# Learned estimates of DFT results for materials that may not exist (not calculations)

crystal  space group  system  theory  remark  result
I4/mmm WSi2(001) on P21/c ZrO2(110)  -  -  ML-r2SCAN+rVV10 with HSE06 band edges  this method failed a lab check  Φ_Bn 1.2 eV
Sr3Nb2O8  R-3m  -  ML-r2SCANh  -  estimated electronic band gap 5.8 eV
Hg0.375Zn0.625S0.3125Se0.6875/AlAsSb (18.75% Sb) interface, (001) orientation, at the in-plane lattice constant of InP  -  -  ML-HSE06 + SOC  this method failed a lab check  E_v(first layer) - E_v(second layer) -0.5 eV
RbF4  P1  -  ML-HSE06  -  estimated electronic band gap 3.9 eV
amorphous SiO2/HfO2 with an oxide layer of 75% Th and 25% B  -  -  ML-r²SCAN  a learned potential made the glass; this method failed a lab check; the HfO2 is largely crystalline  gate threshold voltage shift -0.38 V
Ga2VSe4  P-3m1  -  ML-HSE06  -  estimated electronic band gap 1.1 eV
Li2NbAl  F-43m  -  ML-r²SCAN  -  bulk modulus 68 GPa
non-crystalline Hf0.86Sc0.14O1.93  -  -  ML-r²SCAN  a learned potential made the glass  ε(0) 19
Gd4ZnB2Se2S4O28  P4/nmm  for T = 300 K  ML-r²SCAN  -  isotopically pure lattice thermal conductivity 1.7 W/(m·K)
Na2Li2C7NO4  P1  -  ML-r2SCAN+rVV10  -  m_e* 5 mₑ
La11Mg4N3  Pmn2_1  -  ML-r2SCAN, from the Fermi surface  -  mean plasma energy ħω_p 1.5 eV
Hf12Al18Ni15Pt10  Immm  -  ML-r²SCAN  -  enthalpy of formation -0.9 eV/atom
Zr2FeN  P21/m  neutral Fe vacancy, Fe-rich  ML-r²SCAN  -  formation energy E_f 1.0 eV
hexagonal YGa2 (10-11)/cubic SrHg (110) interface  -  -  ML-r2SCAN+rVV10  this method failed a lab check  work of separation per unit area 1.5 J m-2
SrSnO3/SrHf0.25Sn0.75O3 interface, (001) orientation, at the in-plane lattice constant of BaSn0.5Ge0.5O3  -  -  an ML model of a dielectric-dependent hybrid + SOC  this method failed a lab check  E_c(second layer) - E_c(first layer) 1.0 eV
YSb2O6  C2/m  -  ML-r2SCAN+rVV10  -  bulk modulus 143 GPa